crystal & theory & remark & Young's modulus [GPa] \\
\hline
a-Hf21.7W7.1Si2.2O69 & ML-r2SCAN+rVV10 & a learned potential made the glass & 97 \\
non-crystalline B10C78N12 (mass density 3.281 g cm⁻³) & ML-r2SCAN+rVV10 & a learned potential made the glass & 713 \\